melt-quenched amorphous silicon-arsenic-tellurium (21 at.% Si, 8 at.% As and 71 at.% Te) by ML-r2SCAN+D3 (remark: a learned potential made the glass) → formation energy 0.06 eV/atom
melt-quenched amorphous Al30.2Y11.2O51.6N7 by ML-r2SCAN (remark: a learned potential made the glass) → formation energy -3.03 eV/atom
melt-quenched amorphous Sc/Sr-doped GeO2 (11 cation % Sc and 6 cation % Sr) by ML-r2SCAN (remark: a learned potential made the glass) → formation energy -2.28 eV/atom
melt-quenched amorphous bismuth-germanium-selenium-sulfur (13 at.% Bi, 14 at.% Ge, 67 at.% Se and 6 at.% S) by ML-r2SCAN+D3 (remark: a learned potential made the glass) → formation energy -0.15 eV/atom
amorphous Ge8Si8As6Se78 by ML-r2SCAN+D3 (remark: a learned potential made the glass) → formation energy -0.12 eV/atom
melt-quenched amorphous GeTe3 by ML-r2SCAN+D3 (remark: a learned potential made the glass) → formation energy 0.08 eV/atom
melt-quenched amorphous Si20.3Y9.6Sr8.4O58.7N3.1 by ML-r2SCAN (remark: a learned potential made the glass) → formation energy -3.16 eV/atom
melt-quenched amorphous gallium-germanium-tellurium (32 at.% Ga, 16 at.% Ge and 52 at.% Te) by ML-r2SCAN+D3 (remark: a learned potential made the glass) → formation energy -0.19 eV/atom
amorphous Si64Sr24Al12 oxynitride with 38% N by ML-r2SCAN (remark: a learned potential made the glass) → formation energy -2.31 eV/atom
melt-quenched amorphous La21.8Si13.7Ti1.5O63 by ML-r2SCAN (remark: a learned potential made the glass) → formation energy -3.46 eV/atom
melt-quenched amorphous silicon-tellurium (33 at.% Si and 67 at.% Te) by ML-r2SCAN+D3 (remark: a learned potential made the glass) → formation energy 0.01 eV/atom
melt-quenched amorphous germanium-silicon-antimony-selenium (25 at.% Ge, 13 at.% Si, 5 at.% Sb and 57 at.% Se) by ML-r2SCAN+D3 (remark: a learned potential made the glass) → formation energy -0.23 eV/atom
melt-quenched amorphous Sc24Mg8Ge8O60 by ML-r2SCAN (remark: a learned potential made the glass) → formation energy -3.12 eV/atom
melt-quenched amorphous gallium-tellurium-selenium-sulfur (17 at.% Ga, 14 at.% Te, 52 at.% Se and 17 at.% S) by ML-r2SCAN+D3 (remark: a learned potential made the glass) → formation energy -0.21 eV/atom
amorphous As15Ge8Sb9Se36S32 by ML-r2SCAN+D3 (remark: a learned potential made the glass) → formation energy -0.11 eV/atom
melt-quenched amorphous Ge31.9Mg7O41.5N19.5 by ML-r2SCAN (remark: a learned potential made the glass) → formation energy -1.70 eV/atom